{"compound": "Be3 Rb2 S4", "space_group": "Amm2, orthorhombic", "method": "ML-DFT-r2SCAN", "c-axis electron effective mass [m0]": 0.72}
{"compound": "Cs4 H3 Na1 S4", "space_group": "I4/mmm, tetragonal", "method": "ML-DFT-r2SCAN", "c-axis electron effective mass [m0]": 0.66}